Properties predicted by machine learning for materials that may not exist (not first-principles results):

With ML-r2SCAN, we obtain for TiAg6GeBi6S16 (space group Pm) an electron polaron mass of 1.3 m_e.
Calculations on Be2CON2 (space group Cmc21) with ML-r²SCAN+rVV10 and r²SCAN yield an electron polaron mass of 1.4 m_e.
Calculations on MgZrN2 (space group P3m1) with ML-r2SCAN yield an electron polaron mass of 1.4 m_e.
With ML-r2SCAN, we obtain for Rb2Ti3H6Pb2O13 (space group P-1) an electron polaron mass of 12 m_e.
With ML-r2SCAN, we obtain for PoTeSe (space group Cmc21) an electron polaron mass of 0.15 m_e.
With ML-r2SCAN, we obtain for Li45As7N3Cl15 (space group P-1) an electron polaron mass of 0.6 m_e.
Calculations on Er2AgAlS5 (space group Cmc21) with ML-r2SCAN yield an electron polaron mass of 1.4 m_e.
Calculations on Na3HgGeBiS6 (space group R-3m) with ML-r²SCAN+rVV10 and r²SCAN yield an electron polaron mass of 0.5 m_e.
With ML-r2SCAN, we obtain for Tb3VO7 (space group Cmcm) an electron polaron mass of 5 m_e.
Calculations on Ag2Pb(SH)6 (space group R-3) with ML-r2SCAN yield an electron polaron mass of 0.4 m_e.
With ML-r2SCAN, we obtain for Sr2Y4Pb3SeS10 (space group C2/m) an electron polaron mass of 1.0 m_e.
With ML-r2SCAN, we obtain for La3Lu3TePdO13 (space group P1) an electron polaron mass of 11 m_e.
With ML-r²SCAN+rVV10 and r²SCAN, we obtain for Sr2OS (space group Pmn21) an electron polaron mass of 0.8 m_e.
Calculations on SrBaMgSbP (space group Cmc21) with ML-r²SCAN+rVV10 and r²SCAN yield an electron polaron mass of 0.5 m_e.
Calculations on Mg2CdSe3 (space group Cc) with ML-r²SCAN+rVV10 and r²SCAN yield an electron polaron mass of 0.21 m_e.
Calculations on Ba3WO6 (space group P21/c) with ML-r2SCAN yield an electron polaron mass of 1.8 m_e.
Calculations on PbIn2Te4 (space group Cccm) with ML-r²SCAN+rVV10 and r²SCAN yield an electron polaron mass of 0.33 m_e.
With ML-r²SCAN+rVV10 and r²SCAN, we obtain for Mg3Zn3S2O4 (space group P1) an electron polaron mass of 0.34 m_e.
With ML-r²SCAN+rVV10 and r²SCAN, we obtain for GeP (space group C2/m) an electron polaron mass of 0.29 m_e.
With ML-r²SCAN+rVV10 and r²SCAN, we obtain for Ra2OS (space group Pmn21) an electron polaron mass of 0.6 m_e.
With ML-r2SCAN, we obtain for Li3HfH4 (space group Cmcm) an electron polaron mass of 0.6 m_e.
With ML-r²SCAN+rVV10 and r²SCAN, we obtain for KVOCl4 (space group C2) an electron polaron mass of 8 m_e.
Calculations on MgCd4Se5 (space group P3m1) with ML-r²SCAN+rVV10 and r²SCAN yield an electron polaron mass of 0.14 m_e.
Calculations on GaGe3P4 (space group P-31c) with ML-r²SCAN+rVV10 and r²SCAN yield an electron polaron mass of 0.31 m_e.